{"formula": "MgCdTeSe", "sg": "R3m", "case": "Al on Mg's site", "xc": "ML-DFT-HSE06", "remark": "further charges may be stable", "transition level above valence band (+1/0) [eV]": 1.8}